# A fitted model's guesses for known or invented materials

We ran ML-r2SCAN on W7Mo24Ge [Fm-3m] and found that its modulus of rigidity is 131 GPa.

When La21Th8Ta3Se4N28 [P-6m2] is calculated with ML-r2SCAN, the modulus of rigidity is 70 GPa.